Surrogate-model predictions

According to ML-HSE06 hybrid DFT, the complex formed by substitutional Al on the Si site and a vanadium interstitial in zircon (ZrSiO$_{4}$) (remark: shallow levels aren't counted) has a transition level above valence band (-1/-2) of 6.16 eV. According to ML-estimated HSE06 hybrid DFT, Al on Cd's site next to Cl on Te's site in zinc-blende CdTe in F-43m (remark: shallow levels aren't counted) has a transition level above valence band (+2/0) of 1.37 eV. At the ML-estimated HSE06 hybrid DFT level, Ge on Hf's site next to La on Hf's site in HfZrO4 in Pc (an ordered alloy) (remark: shallow levels aren't counted) shows a transition level above valence band (+1/0) of 0.58 eV. At the ML-HSE06 hybrid DFT level, Sr on Zn's site next to a vacancy of Zn in InGaZnO4 in P2/m (an ordered alloy) (remark: shallow levels aren't counted) shows a transition level above valence band (+1/-2) of 1.31 eV. According to ML-HSE06 hybrid DFT, the complex formed by substitutional Zr on the Hf site and a Na interstitial (Zr$_{Hf}$–Na$_{i}$) in monoclinic hafnium dioxide (remark: shallow levels aren't counted) has a transition level above valence band (0/-1) of 5.45 eV. According to ML-estimated HSE06 hybrid DFT, the complex formed by substitutional C on the O site and a Cu interstitial (C$_{O}$–Cu$_{i}$) in rutile germanium oxide in P4$_{2}$/mnm, #136 (remark: shallow levels aren't counted) has a transition level above valence band (+2/+1) of 1.47 eV. At the ML-estimated HSE06 hybrid DFT level, the complex formed by substitutional Ta on the Zn site and substitutional Ta on the Zn site (TaZn–TaZn) in zinc(II) selenide (remark: shallow levels aren't counted) shows a transition level above valence band (+1/0) of 1.8 eV. According to ML-HSE06 hybrid DFT, the complex formed by substitutional La on the Ti site and substitutional Zr on the Ti site (LaTi–ZrTi) in anatase (titania) (remark: shallow levels aren't counted) has a transition level above valence band (+1/0) of 0.9 eV.